Calculated results with some random noise added

Calculations on the Pt–Se complex (PtSi–SeSi) in Si with approximate hybrid DFT (HSE06) yield a transition level ε(+/0) measured from the VBM of 0.5 eV.
With approximate hybrid DFT (HSE06), we obtain for the F–In complex (FO–InHf) in monoclinic HfO₂ (space group P2₁/c, #14) an E_bind (F_O[-] + In_Hf[-] → (F_O-In_Hf)[2-], energy released on pairing) of 1.49 eV.
Calculations on Be on Ga's site next to Mn on Ga's site in wurtzite GaN (space group P63mc) with approximate hybrid DFT (HSE06) yield an E_bind (neutral pair from neutral constituents, energy released on pairing) of 1.21 eV.
Calculations on the vacancy–H complex (V_O–Hᵢ) in HfSiO₄ (space group I4₁/amd, #141) with approximate hybrid DFT (HSE06) yield an E_bind (V_O[0] + Hᵢ[-] → (V_O-Hᵢ)[-], energy released on pairing) of 0.32 eV.
With approximate DFT (r2SCAN), we obtain for C interstitial migration in garnet Al₅Y₃O₁₂ (q = +4) a 3D migration barrier of 1.81 eV.
With approximate hybrid DFT (HSE06), we obtain for the Mg–H complex (Mg_Ti–Hᵢ) in anatase (TiO₂) (remark: the host may rearrange around Mg_Ti–H_i(+2); the host may rearrange around Mg_Ti–H_i(+1)) a transition level ε(2+/+) measured from the VBM of 0.51 eV.
Calculations on migration of the Si_W–V_W pair in W with approximate DFT (r2SCAN) yield a 3D migration barrier of 1.94 eV.
With approximate DFT (r2SCAN), we obtain for Zr interstitial migration in ordered crystalline ZnGaInO₄ (q = +4) (remark: In r2SCAN a form with the displaced host atom further from the guest, or the host further rearranged, lies up to 0.9 eV below the lowest compact form) a migration barrier along [0 1 0] of 1.02 eV.
With approximate hybrid DFT (HSE06), we obtain for the B–Mg complex (BGa–MgGa) in GaAs an E_bind (neutral pair from neutral constituents, energy released on pairing) of -0.21 eV.
Calculations on the Mg–N complex (MgSc–NO) in cubic Sc₂O₃ (space group Ia-3, #206) with approximate hybrid DFT (HSE06) (remark: Mg_Sc–N_O(+4) can rearrange into a lower defect; the host may rearrange around Mg_Sc–N_O(+4)) yield an E_bind (Mg_Sc[0] + N_O[4+] → (Mg_Sc-N_O)[4+], energy released on pairing) of 1.29 eV.
With approximate hybrid DFT (HSE06), we obtain for the Sb–vacancy complex (SbSn–VSn) in tetragonal rutile SnO₂ (remark: Sb_Sn–v_Sn can rearrange into a lower defect; v_Sn can rearrange into a lower defect) an E_bind (Sb_Sn[+] + V_Sn[3-] → (Sb_Sn-V_Sn)[2-], energy released on pairing) of 1.84 eV.
Calculations on Mg on Si's site next to Si on C's site in 4H-SiC (space group P63mc) with approximate hybrid DFT (HSE06) yield a transition level ε(0/-) measured from the VBM of 1.92 eV.
Calculations on Li migration by the interstitial mechanism in HfZrO4 (space group Pc) (ordered ferroelectric, charge +1) with approximate DFT (r2SCAN) yield a migration barrier along [1 0 0] of 1.54 eV.
Calculations on the Al–W complex (AlIn–WIn) in bixbyite In₂O₃ (space group Ia-3, #206) with approximate hybrid DFT (HSE06) yield an E_bind (neutral pair from neutral constituents, energy released on pairing) of 0.64 eV.
Calculations on Na on Sr's site next to a vacancy of Sr in tetragonal SrTiO3 (space group I4/mcm) with approximate hybrid DFT (HSE06) (remark: sensitive to the host's soft mode; the perfect host can distort, which the reference lacks) yield an E_bind (Na_Sr[-] + V_Sr[2-] → (Na_Sr-V_Sr)[3-], energy released on pairing) of -0.11 eV.
Calculations on migration of the As_N–V_N pair in zinc blende BN (q = +1) with approximate DFT (r2SCAN) yield a 3D migration barrier of 7.33 eV.
Calculations on the S–vacancy complex (SN–VN) in AlN with approximate hybrid DFT (HSE06) yield a transition level ε(0/-) measured from the VBM of 4.4 eV.
Calculations on La on Zr's site next to Sr on Zr's site in monoclinic ZrO2 (space group P21/c) with approximate hybrid DFT (HSE06) (remark: the host may rearrange around La_Zr–Sr_Zr(0); the host may rearrange around La_Zr(+2); the host may rearrange around Sr_Zr(+2)) yield an E_bind (Fermi level at the host's own trapped hole's level, energy released on pairing) of 0.19 eV.
With approximate hybrid DFT (HSE06), we obtain for the C–Mg complex (CO–MgGa) in β-Ga₂O₃ an E_bind (C_O[-] + Mg_Ga[-] → (C_O-Mg_Ga)[2-], energy released on pairing) of -1.22 eV.
Calculations on the Si–Si complex (SiSb–SiSb) in GaSb with approximate hybrid DFT (HSE06) yield an E_bind (neutral pair from neutral constituents, energy released on pairing) of -0.6 eV.
Calculations on a vacancy of S next to a vacancy of W in 2H-WS2 (space group P63/mmc) with approximate hybrid DFT (HSE06) yield an E_bind (V_S[0] + V_W[2-] → (V_S-V_W)[2-], energy released on pairing) of 2.22 eV.
With approximate DFT (r2SCAN), we obtain for Co migration by the interstitial mechanism in ZrSiO4 (space group I41/amd) (zircon-type, charge +3) (remark: At the highest saddle the closed shell isn't the lowest electronic state; If the spin changes on the way, to 4 unpaired electrons, the barrier in r2SCAN could be as low as 1.07 eV; If the spin changes on the way, to 4 unpaired electrons, the barrier in HSE06 could be as low as 0.86 eV; If the spin changes on the way, to 2 unpaired electrons, the barrier in r2SCAN in the smaller cell could be as low as 1.23 eV) a migration barrier along [0 0 1] of 2.13 eV.
With approximate hybrid DFT (HSE06), we obtain for interstitial H next to interstitial H in alpha-SnO (space group P4/nmm) an E_bind (Hᵢ[+] + Hᵢ[+] → (Hᵢ-Hᵢ)[2+], energy released on pairing) of 0.34 eV.
Calculations on C on O's site next to Zr on Al's site in α-Al2O3 (space group R-3c) with approximate hybrid DFT (HSE06) yield an E_bind (C_O[0] + Zr_Al[+] → (C_O-Zr_Al)[+], energy released on pairing) of 0.84 eV.